PbSe2 (I4/mcm), (101) surface
functional: ML-r2SCAN
surface energy per unit area: 0.28 J m⁻²

ZnRu4Ta2Ge (01-15) (R-3m, #166)
functional: ML-r2SCAN
surface energy per unit area: 2.84 J m⁻²

Ti2ZnGa3 (Cmmm), (010) surface
functional: ML-PBEsol
surface energy per unit area: 1.64 J m⁻²

TiSn3O8 (P2/m), (201) surface
functional: ML-r2SCAN
surface energy per unit area: 1.30 J m⁻²

Al4K3Te15H3 (10-1) (P2_1, #4)
functional: ML-r²SCAN+rVV10
surface energy per unit area: 0.25 J m⁻²

Y4CBiSb (010) (Cmcm, #63)
functional: ML-r²SCAN+rVV10
surface energy per unit area: 0.77 J m⁻²

Pd3Bi2O8 (11-2) (C2/m, #12)
functional: ML-r2SCAN
surface energy per unit area: 0.73 J m⁻²

Zr3Hf2Sr5N10 (101) (I-4, #82)
functional: ML-r2SCAN
surface energy per unit area: 1.26 J m⁻²

Hf2ReZn (Fm-3m), (211) surface
functional: ML-r2SCAN
surface energy per unit area: 2.26 J m⁻²

Cu4SrGe2 (100) (I4/mcm, #140)
functional: ML-PBEsol
surface energy per unit area: 1.11 J m⁻²

W2KTmO8 (010) (P2/c, #13)
functional: ML-r2SCAN
surface energy per unit area: 0.35 J m⁻²

AuAgTiZr (110) (P4mm, #99)
functional: ML-r2SCAN
surface energy per unit area: 1.57 J m⁻²

Ga2ScNdP4 (111) (C2/c, #15)
functional: ML-r2SCAN
surface energy per unit area: 0.76 J m⁻²

Ga3O3N (11-23) (R-3m, #166)
functional: ML-r2SCAN
surface energy per unit area: 1.69 J m⁻²

Sr4Hf3SiB8O24 (11-23) (R-3, #148)
functional: ML-r2SCAN
surface energy per unit area: 0.98 J m⁻²

Ga3CdSr (100) (Pbcn, #60)
functional: ML-r2SCAN
surface energy per unit area: 0.78 J m⁻²